{"formula": "magnesium orthostannate (Mg2SnO4)", "sg": "P-3m1", "xc": "ML-r2SCAN", "modulus of rigidity (G) [GPa]": 38.6}